Values estimated by a neural network (not calculations):

When monoclinic C₁₆H₁₉OP [No. 7] is calculated with ML-r²SCAN, the electron effective mass m* is 5.7 m_0.
We ran ML-r²SCAN on orthorhombic Lu₃NbO₇ [No. 20] (at 300 K) and found that its lattice thermal conductivity κ_pure of isotopically pure material is 2.14 W/m·K.
We ran ML-r2SCAN+rVV10 on amorphous Ga85Mg8Al7 oxide (remark: a learned potential made the glass) and found that its Young's modulus is 119 GPa.
We ran ML-r²SCAN on monoclinic Na₂ZnB₂O₅ [No. 15] and found that its shear modulus is 23.5 GPa.
When a tetragonal CsPt₂Hf₂(411) slab [No. 139] is calculated with ML-r²SCAN, the surface energy γ is 0.72 J/m^2.
When orthorhombic Ni₂Hg₁₂Se₉S₅ [No. 51] is calculated with ML-r²SCAN, the B_0 is 50.1 GPa.
We ran ML-HSE06+SOC on the InₓGa₁₋ₓAs (x = 0.0625)/In₀.₁₈₇₅Al₀.₈₁₂₅As₀.₃₁₂₅P₀.₆₈₇₅ heterojunction on a (001) In₀.₃₇₅Al₀.₆₂₅As substrate (remark: this method failed a lab check) and found that its band offset VBM(In₀.₀₆₂₅Ga₀.₉₃₇₅As) − VBM(In₀.₁₈₇₅Al₀.₈₁₂₅As₀.₃₁₂₅P₀.₆₈₇₅) is 0.65 eV.
When tetragonal ZnPt₃ [No. 123] is calculated with ML-r²SCAN, the plasma energy ħω_p is 6.73 eV.
We ran ML-r²SCAN on monoclinic Y₆AgGa₃ [No. 11] and found that its plasma energy ħω_p is 1.45 eV.
We ran ML-r²SCAN on orthorhombic La₂RhP [No. 63] and found that its B_0 is 75 GPa.
When cubic BiCrSnHf₂ [No. 225] is calculated with ML-r2SCAN+rVV10, the estimated energy band gap is 0.00 eV.
We ran ML-r2SCAN+rVV10 on rhombohedral Ca₂AsI (10-14) with a monoclinic NbTe₂ (20-1) overlayer (remark: this method failed a lab check) and found that its work per unit area to separate the interface into two free surfaces is 0.44 J/m^2.
When oxygen-site nitrogen in monoclinic CuC₃O₄Cl₃ [No. 12] is calculated with ML-HSE06 (remark: further charges may be stable), the (0/−) acceptor level above the valence band is 1.79 eV.
We ran ML-r²SCAN on the Au₃Hf/a-SiO₂ interface (remark: a learned potential made the glass) and found that its unrelaxed work of separation is 0.51 J/m^2.
When amorphous S₄₀Ag₃₆Si₁₅Te₉ is calculated with ML-r2SCAN+rVV10 (remark: a learned potential made the glass), the Young's modulus is 34.2 GPa.
When triclinic RbPoO₂(OH) [No. 2] is calculated with ML-r²SCAN, the shear modulus is 11.8 GPa.
When I4/mmm SnF4(001) on Fm-3m GeTe(110) is calculated with ML-r2SCAN+rVV10 (remark: this method failed a lab check), the work per unit area to separate the interface into two free surfaces is 0.31 J/m^2.
When Ag2CaPuF8 [Pmn21] is calculated with ML-r²SCAN, the E_form is -3.07 eV/atom.
We ran ML-r²SCAN on a tetragonal ZrCu₂(103) slab [No. 139] and found that its surface energy γ is 1.81 J/m^2.
When cubic GdTi₃AlSiNi₄ [No. 215] is calculated with ML-r²SCAN, the estimated energy band gap is 0.00 eV.
We ran ML-RPBE on a cubic TiNb₃(110) slab [No. 221] and found that its DFT-RPBE OH adsorption energy is -1.75 eV.
When a monoclinic NaH₅P₂O₆(010) slab [No. 9] (from the bulk band edges) is calculated with ML-HSE06, the ionisation energy is 8.46 eV.
We ran ML-r2SCAN with HSE06's shift on amorphous Al78Sn22 oxide (remark: a learned potential made the glass; this method failed a lab check) and found that its estimated Tauc gap is 3.92 eV.
When Cs10Sr3Sn2Te12 [P4/nmm] is calculated with ML-HSE06, the estimated energy band gap is 1.56 eV.